Rough figures, taken from calculations and perturbed at random

Calculations on the complex formed by hydrogen at an interstitial site and nitrogen incorporated on the oxygen sublattice in rhombohedral perovskite lanthanum aluminate with approximate HSE (remark: the host may rearrange around N_O–H_i(+2)) yield a transition level ε(0/2+) measured down from the CBM of 4.58 eV. With approximate HSE, we obtain for La on Ca's site next to Y on Ca's site in CaF2 [Fm-3m] (remark: the host may rearrange around La_Ca–Y_Ca(-1); the host may rearrange around La_Ca–Y_Ca(-2); at or just beyond a band edge in HSE06) a transition level ε(2-/-) measured down from the CBM of 0.16 eV.